Task: estimate the ML-HSE06 + SOC result for the Ga$_{0.125}$In$_{0.875}$As/In$_{0.75}$Al$_{0.25}$As$_{0.75}$Sb$_{0.25}$ heterojunction (substrate: In$_{0.75}$Al$_{0.25}$As(001)) (remark: this method failed a lab check).
Answer: hole barrier from the first layer into the second -0.18 eV

Task: estimate the ML-HSE06 + SOC result for the Cd$_{0.5}$Zn$_{0.5}$Se/In$_{0.25}$Al$_{0.75}$As$_{0.625}$Sb$_{0.375}$ heterojunction (substrate: InP(001)) (remark: this method failed a lab check).
Answer: hole barrier from the first layer into the second -1.02 eV

Q: What does ML-HSE06 + SOC give for the Mg$_{0.6875}$Cd$_{0.3125}$Se/In$_{0.25}$Ga$_{0.75}$As$_{0.75}$Sb$_{0.25}$ heterojunction (substrate: MgS$_{0.3125}$Se$_{0.6875}$(001)) (remark: this method failed a lab check)?
A: The hole barrier from the first layer into the second is -1.70 eV.

Task: estimate the ML-HSE06 + SOC result for the In$_{0.5625}$Al$_{0.4375}$As$_{0.4375}$Sb$_{0.5625}$/Al$_{0.6875}$Ga$_{0.3125}$P$_{0.1875}$Sb$_{0.8125}$ heterojunction (substrate: GaSb(001)) (remark: this method failed a lab check).
Answer: hole barrier from the first layer into the second -0.02 eV

Q: What does ML-HSE06 + SOC give for the InP$_{0.0625}$As$_{0.9375}$/InP heterojunction (substrate: GaAs(001)) (remark: this method failed a lab check)?
A: The hole barrier from the first layer into the second is 0.61 eV.

Task: estimate the ML-HSE06 + SOC result for the Al$_{0.625}$In$_{0.375}$As/In$_{0.25}$Al$_{0.375}$Ga$_{0.375}$As heterojunction (substrate: GaSb(110)) (remark: this method failed a lab check).
Answer: hole barrier from the first layer into the second -0.16 eV

Task: estimate the ML-HSE06 + SOC result for the InSb$_{0.0625}$As$_{0.9375}$/MgTe$_{0.5625}$S$_{0.4375}$ heterojunction (substrate: InAs(110)) (remark: this method failed a lab check).
Answer: hole barrier from the first layer into the second 1.07 eV

Q: What does ML-HSE06 + SOC give for the Ga$_{0.8125}$Al$_{0.1875}$As/Ga$_{0.3125}$In$_{0.6875}$P heterojunction (substrate: GaAs(001)) (remark: this method failed a lab check)?
A: The hole barrier from the first layer into the second is 0.29 eV.

Q: What does ML-HSE06 + SOC give for the GaAs/MgSe heterojunction (substrate: InP(001)) (remark: this method failed a lab check)?
A: The hole barrier from the first layer into the second is 1.96 eV.

Task: estimate the ML-HSE06 + SOC result for Ge/In0.0625Al0.6875Ga0.25As0.5625Sb0.4375 on InAs0.625P0.375(110) (remark: this method failed a lab check).
Answer: hole barrier from the first layer into the second 0.64 eV

Q: What does ML-HSE06 + SOC give for InP/AlAs0.125Sb0.875 on In0.375Ga0.625As(001) (remark: this method failed a lab check)?
A: The hole barrier from the first layer into the second is -0.86 eV.

Q: What does ML-HSE06 + SOC give for the AlP/In$_{0.25}$Al$_{0.75}$As$_{0.75}$Sb$_{0.25}$ heterojunction (substrate: ZnTe(001)) (remark: this method failed a lab check)?
A: The hole barrier from the first layer into the second is -0.46 eV.